Machine-learning estimates, not calculations

With estimated r²SCAN+rVV10, we obtain for F-43m BeTe(110) on Pnma LaGaO3(100) a work of separation of 1.78 J/m².

With estimated r²SCAN+rVV10, we obtain for the ZrN(100) (Fm-3m)/Pt₅Se₄(001) (P2₁/c) interface a work of separation of 2.04 J/m².

Calculations on the MgB₂(10-10) (P6/mmm)/Mo₂GaC(0001) (P6₃/mmc) interface with estimated r²SCAN+rVV10 yield a work of separation of 5.26 J/m².

With estimated r²SCAN+rVV10, we obtain for the Hf₂Ge(112) (I4/mcm)/SrCO₃(001) (Pnma) interface (remark: this method failed a lab check: work of separation) a work of separation of 1.44 J/m².

With estimated r²SCAN+rVV10, we obtain for Pbcn W2C(010) on P6/mmm ThNi2(0001) a work of separation of 5.01 J/m².

With estimated r²SCAN+rVV10, we obtain for the ThGe(100) (Fm-3m)/InP(110) (F-43m) interface (remark: this method failed a lab check: work of separation) a work of separation of 1.15 J/m².

With estimated r²SCAN+rVV10, we obtain for P4/mbm Hf3Si2(100) on I-42d AgInSe2(110) (remark: this method failed a lab check: work of separation) a work of separation of 2.38 J/m².

With estimated r²SCAN+rVV10, we obtain for the PtSe₂(0001) (P-3m1)/LaZn(110) (Pm-3m) interface a work of separation of 1.55 J/m².